Estimates, from a fitted model

# ML-estimated thermal conductivity λ [W/(m K)]; ML-estimated incompressibility [GPa]; ML-estimated Debye temperature Θ_D [kelvins]
Ba0.31Ca0.69GeO3 | 2.05, 90, 426
LiAs2 | 2.26, 34, 287
Sc0.75Er0.25PtGa | 16.0, 130, 251
Zr3Ni3Bi4 | 2.98, 110, 266
NbAg3Se4 (I-43m) | 0.75, 25, 155
Ni2Ge (Fm-3m) | 22.6, 180, 331
Cs3Bi2I6Br3 | 0.201, 12, 111
Sn3YbKO5 | 2.45, 52, 244
Pr9Nb3Si2O25 | 1.19, 120, 411
Tb2Cs3I6Cl3 | 0.398, 14, 121
AsSe3Sr (R-3) | 0.85, 31, 196
Ni4CeO12 | 7.1, 120, 448
Cd0.16Mn0.84Te | 1.81, 35, 166
ZrO5 | 3.43, 52, 363
Na0.9Ag0.1InS2 | 1.24, 47, 277
SnMnSe3 | 1.60, 37, 189